Estimates, from a fitted model

Table. ML-estimated work function Φ [eV].
Lu0.5Zr0.5Rh2: 4.23
SCNO: 5.39
PrO6: 5.46
TaC0.497N0.497 (Fm-3m): 3.94
Pr0.86Sr0.14B6 (Pm-3m): 2.68
Sc0.6Sr0.4Ir6: 4.34
Ti8Te3Se3: 3.98
Co0.1W0.9C: 4.81
Zr0.2Ti0.8: 4.04
NaPS3H21N7: 4.84
La1.76Sb0.24Te1.85S1.15: 4.38
GeIn2I2: 4.39
GaNaZrS4: 4.76
Co0.4Fe0.6N: 4.81
HgAu2C4N4 (P6_222): 5.15
GaCI3H5N2: 4.91
Cd2Pt3Se8: 5.22
HfMn4N4: 3.49
LaSe3: 4.77
In0.9Al0.1: 4.01
ZrS0.2Se1.8: 5.31
F: 6.54
Ca0.66La0.34B6: 2.63
Dy0.92Sc0.08: 3.24